# Neural-network predictions for known or invented materials (not simulated directly)

When NiPoW4Au2 (No. 164) is calculated with ML-r2SCAN+rVV10, the shear modulus is 39 GPa.